ML estimates for real and hypothetical materials:

ML-r2SCAN+rVV10 with HSE06 band edges gives R-3m Bi(01-12) on P21212 As2SO6(001) (remark: this method failed a lab check) a Schottky barrier height for electrons of 1.90 eV.

ML-r2SCAN+rVV10 with HSE06 band edges predicts that Ba3V2O8(01-12) (R-3m) with a CoSi2(111) (Fm-3m) overlayer (remark: this method failed a lab check) has a Schottky barrier height for electrons of 1.10 eV.

ML-r2SCAN+rVV10 with HSE06 band edges gives ZnO(0001)B (P6_3mc) with a Ni3S2(01-12) (R32) overlayer, coincidence cell 2 (remark: this method failed a lab check) a Schottky barrier height for electrons of 0.22 eV.

ML-r2SCAN+rVV10 with HSE06 band edges gives Fm-3m Ag(110) on P-421m BaSe3(001) (remark: this method failed a lab check) a Schottky barrier height for electrons of 0.52 eV.

ML-r2SCAN+rVV10 with HSE06 band edges gives Fd-3m ScNi2(100) on Pm-3m PbTiO3(100) (remark: this method failed a lab check) a Schottky barrier height for electrons of 0.13 eV.

ML-r2SCAN+rVV10 with HSE06 band edges gives MoS2(0001) (R3m) with a V(110) (Im-3m) overlayer (remark: this method failed a lab check) a Schottky barrier height for electrons of 0.69 eV.

ML-r2SCAN+rVV10 with HSE06 band edges gives GeO2(10-10) (P3_121) with a ZrTe2(0001) (P-3m1) overlayer, coincidence cell 2 (remark: this method failed a lab check) a Schottky barrier height for electrons of 1.23 eV.

ML-r2SCAN+rVV10 with HSE06 band edges predicts that P63/mmc Sr(10-10) on P63/m Si3N4(0001) (remark: this method failed a lab check) has a Schottky barrier height for electrons of 3.55 eV.